Output of a DFT surrogate for real and hypothetical materials

Formula & Space group & Theory & Static k value \\
\hline
tetragonal TaMo$_{4}$PbO$_{14}$ & P-42$_{1}$m & ML-r²SCAN+U and HSE06 & 27.7 \\
tetragonal Ag$_{2}$CuPSe$_{4}$ & I-42m & ML-r²SCAN and r²SCAN+rVV10 & 12.6 \\